Task: estimate the ML-r2SCAN+rVV10 result for MgCu₂SiTe₄ [I4̄2m, tetragonal].
Answer: mean linear thermal expansion at 300 K 8.2 ppm/K

Task: estimate the ML-r²SCAN result for Ta2Si [I4/mcm].
Answer: mean linear thermal expansion at 300 K 5.6 ppm/K

Task: estimate the ML-r2SCAN, quasi-harmonic to first order result for ScNi4Ge2 [P42/mnm].
Answer: mean linear thermal expansion at 300 K by r2SCAN 11.6 10⁻⁶/K

Q: What does ML-r²SCAN give for Lu4C3 [I-43d]?
A: The mean linear thermal expansion at 300 K is 9.0 ppm/K.

Task: estimate the ML-r2SCAN, quasi-harmonic to first order result for YNiSi$_{3}$ [No. 65].
Answer: mean linear thermal expansion at 300 K by r2SCAN 9.2 10⁻⁶/K

Task: estimate the ML-r2SCAN, quasi-harmonic to first order result for Rh7Hf2 [Cmcm].
Answer: mean linear thermal expansion at 300 K by r2SCAN 8.6 10⁻⁶/K

Q: What does ML-r2SCAN, quasi-harmonic to first order give for NiPb [Fd-3m]?
A: The mean linear thermal expansion at 300 K by r2SCAN is 16.7 10⁻⁶/K.

Q: What does ML-r²SCAN give for K$_{6}$CdF$_{8}$ [No. 225]?
A: The mean linear thermal expansion at 300 K is 28.0 ppm/K.

Q: What does ML-r2SCAN, quasi-harmonic to first order give for Ti$_{6}$V$_{6}$Mo$_{3}$H$_{2}$O$_{37}$ [No. 85]?
A: The mean linear thermal expansion at 300 K by r2SCAN is 9.8 10⁻⁶/K.

Task: estimate the ML-r2SCAN, quasi-harmonic to first order result for Hf$_{9}$Zr$_{6}$Nb$_{5}$Al$_{10}$ [No. 140].
Answer: mean linear thermal expansion at 300 K by r2SCAN 7.4 10⁻⁶/K

Task: estimate the ML-r2SCAN, quasi-harmonic to first order result for ZnCoAl [No. 156].
Answer: mean linear thermal expansion at 300 K by r2SCAN 14.0 10⁻⁶/K

Q: What does ML-r2SCAN, quasi-harmonic to first order give for BaInO [P4/mmm]?
A: The mean linear thermal expansion at 300 K by r2SCAN is 16.6 10⁻⁶/K.

Task: estimate the ML-r2SCAN+rVV10, quasi-harmonic to first order result for ZnAlPS [No. 160].
Answer: mean linear thermal expansion at 300 K by r2SCAN 5.3 10⁻⁶/K

Q: What does ML-r2SCAN, quasi-harmonic to first order give for LaZrCo$_{4}$B$_{4}$ [No. 146]?
A: The mean linear thermal expansion at 300 K by r2SCAN is 7.1 10⁻⁶/K.

Q: What does ML-r²SCAN give for LaCr$_{3}$B$_{2}$ [No. 191]?
A: The mean linear thermal expansion at 300 K is 9.8 ppm/K.

Q: What does ML-r2SCAN, quasi-harmonic to first order give for La$_{5}$Pt$_{10}$Ge$_{16}$ [No. 216]?
A: The mean linear thermal expansion at 300 K by r2SCAN is 10.1 10⁻⁶/K.